Q: What does ML-r2SCAN give for Y5Sc4Pd4 (I4/m)?
A: The modulus of rigidity is 17.1 GPa.

Task: estimate the ML-r2SCAN result for CaV3Sb4 (Fmmm).
Answer: plasma frequency ω_p 1.82 eV

Q: What does ML-HSE06 with spin–orbit coupling give for the In0.125Al0.875As0.5P0.5–In0.25Al0.75As heterointerface, coherently strained to (001)-oriented GaAs (remark: this method failed a lab check)?
A: The valence band offset ΔE_v (positive if lower in the second layer) is -0.37 eV.

Q: What does ML-r²SCAN with HSE06 band edges give for As_{Si} in MnAlSi (I4mm) (Δμ at the growth limit of lowest defect ΔH_f) (remark: further charges may be stable)?
A: The defect formation energy E^f for a mid-gap Fermi level is 1.53 eV.

Q: What does ML-r²SCAN and HSE06 give for GdNiSb (F-43m)?
A: The optical permittivity ε_opt is 15.8.

Q: What does ML-r2SCAN give for Ag3SbF12 (Im-3m)?
A: The E_form is -1.73 eV per atom.

Q: What does ML-r2SCAN give for Nb3As6Rh3Au3C4 (P4/mmm)?
A: The modulus of rigidity is 56 GPa.

Q: What does ML-DD-r²SCANH with spin-orbit coupling give for ZnMnGa4Se8 (C2)?
A: The predicted electronic band gap is 2.76 eV.